Estimates for ideal, clean interfaces

formula	functional	remark	work of separation [J/m²]
HfGeO4(001)/NiAl(110) interface	estimated r2SCAN+rVV10	this method failed a lab check: a work of adhesion's change between two substrates	1.24
R3m MoS2(0001) on Fm-3m NaF(100)	estimated r2SCAN+rVV10	-	0.26